These calculated values have been blurred a little, so none is exact

A missing P atom beside Zn in place of one In atom in zinc-blende InP was studied in approximate HSE06, where its binding energy (positive if they attract) (Fermi level at the valence band's top) equals 1.61 eV.
Within approximate HSE06, the C_O-W_Hf complex in monoclinic HfO2 (remark: C_O–W_Hf can rearrange into a lower defect) is found to have a neutral binding energy of 4.04 eV.
Within approximate HSE06, substitutional O on the C sublattice next to a H_i interstitial in 4H-SiC is found to have a pair binding energy at total charge +1 of 2.24 eV.
Within approximate HSE06, the C_O-F_i complex in monoclinic ZrO2 [P21/c] (remark: C_O–F_i can rearrange into a lower defect; F_i can rearrange into a lower defect) is found to have a reaction energy gain for C_O(-2) + F_i(-1) → C_O–F_i(-3) of -0.06 eV.
The nearest-neighbour configuration of Sn substituting for In and the W_In substitutional defect in InGaZnO4 [P2/m] (an ordered alloy) was studied in approximate HSE06 (remark: Sn_In–W_In(+4) may not be converged; W_In(+3) may not be converged), where its energy gain upon Sn_In(+1) + W_In(+3) → Sn_In–W_In(+4) equals -1.23 eV.